Machine-learning estimates, not calculations

Ru(0001)/SnO₂(100) / ML-predicted r²SCAN+rVV10 (remark: this method failed a lab check: work of separation) / work of separation 2.1 J/m²
Fm-3m Co2FeAl(110) on P31c Si3N4(10-10) / ML-predicted r²SCAN+rVV10 (remark: this method failed a lab check: work of separation) / work of separation 2 J/m²